Estimates, from a fitted model

For each compound: ML-estimated thermal conductivity [W/m·K]; ML-estimated Debye temperature [K]
AgY$_{0.9}$Bi$_{0.1}$F$_{4}$ is 1.16 300
Li6Ta2Tl2Zn3S12 is 0.93 230
RbHPF7 is 0.90 210
EuS2 is 2.52 270
Sr3Bi7 is 9.2 140
Hf$_{0.94}$Sc$_{0.06}$NiSn is 6.3 350
Bi1 Cl2 Cu1 O1 is 0.79 210
CdGa$_{0.1}$In$_{1.9}$Te$_{4}$ is 1.21 160
Ca3 Cu2 I2 O4 is 2.36 260
Ge1 Mg1 P2 is 21.5 400
Be2 Sb2 Yb1 is 5.1 260
Pt1 Sb1 Ti1 is 4.52 260
VI is 3.18 170
Ba4YB3O10 is 1.62 350
Br1 I6 K1 Sm2 is 0.426 110
B2 H3 O9 P3 (Pnma, #62) is 5.1 420